Learned estimates of DFT results for possibly hypothetical materials:

When Zn16InTe2AuS15 (P-421c) is calculated with ML-HSE06, the estimated band gap is 1.33 eV. When P41212 SiO2(001) on P42/mnm MgF2(100), fit 2 is calculated with ML-r²SCAN+rVV10 (remark: this method failed a lab check), the work of separation is 1.83 J/m². We ran ML-r2SCAN on SrLa6Zr13PtN18 (P21) and found that its resistivity at 300 K is 76 μΩ cm. We ran ML-r2SCAN on Zn4Rh5Cr (Pm-3m, No. 221) and found that its estimated band gap is 0.00 eV. We ran ML-r²SCAN+rVV10 on C8H10V2O4 (P-1, No. 2) and found that its electron effective mass is 12.9 m_e. When amorphous Zr47Al40Y13 oxide is calculated with ML-r²SCAN+rVV10 (remark: a learned potential made the glass), the Young's modulus is 140 GPa. We ran ML-r²SCAN+U on a (111) slab of Ga5RuO8 (F-43m, No. 216) and found that its surface energy is 0.83 J/m2. We ran ML-r²SCAN+rVV10 on amorphous Ta79Ti14La7 oxide (remark: a learned potential made the glass) and found that its Young's modulus is 92 GPa.